{"compound": "amorphous Ge79Nb15W6 oxide", "method": "ML-r2SCAN with HSE06's shift", "remark": "a learned potential made the glass; this method failed a lab check", "estimated Tauc gap [eV]": 4.8}
{"compound": "a-(TiO2)0.857(B2O3)0.143", "method": "ML-r2SCAN with HSE06's shift", "remark": "a learned potential made the glass; this method failed a lab check", "estimated Tauc gap [eV]": 4.1}
{"compound": "a-(HfO2)0.599(Ta2O5)0.198(TeO2)0.204", "method": "ML-r2SCAN with HSE06's shift", "remark": "a learned potential made the glass; this method failed a lab check", "estimated Tauc gap [eV]": 4.4}
{"compound": "a-(Al2O3)0.5(HfO2)0.438(Nb2O5)0.062", "method": "ML-r2SCAN with HSE06's shift", "remark": "a learned potential made the glass; this method failed a lab check", "estimated Tauc gap [eV]": 4.5}
{"compound": "amorphous Si30Ge20Te50", "method": "ML-r2SCAN with HSE06's shift", "remark": "a learned potential made the glass; this method failed a lab check", "estimated Tauc gap [eV]": 0.8}
{"compound": "amorphous Sb30As26Si19Te25", "method": "ML-r2SCAN with HSE06's shift", "remark": "a learned potential made the glass; this method failed a lab check", "estimated Tauc gap [eV]": 0.5}
{"compound": "amorphous Ge14Sb10Zr3Te73", "method": "ML-r2SCAN with HSE06's shift", "remark": "a learned potential made the glass; this method failed a lab check", "estimated Tauc gap [eV]": 0.6}
{"compound": "a-Ge20As30Sb22Te28 (at.%)", "method": "ML-r2SCAN with HSE06's shift", "remark": "a learned potential made the glass; this method failed a lab check", "estimated Tauc gap [eV]": 0.4}
{"compound": "a-(TiO2)0.67(WO3)0.231(Al2O3)0.099", "method": "ML-r2SCAN with HSE06's shift", "remark": "a learned potential made the glass; this method failed a lab check", "estimated Tauc gap [eV]": 4.0}
{"compound": "a-(ZrO2)0.98(Y2O3)0.02", "method": "ML-r2SCAN with HSE06's shift", "remark": "a learned potential made the glass; this method failed a lab check", "estimated Tauc gap [eV]": 5.1}
{"compound": "a-In5Ge39Te32S24 (at.%)", "method": "ML-r2SCAN with HSE06's shift", "remark": "a learned potential made the glass; this method failed a lab check", "estimated Tauc gap [eV]": 0.6}
{"compound": "a-Si24As17Te13Se46 (at.%)", "method": "ML-r2SCAN with HSE06's shift", "remark": "a learned potential made the glass; this method failed a lab check", "estimated Tauc gap [eV]": 1.7}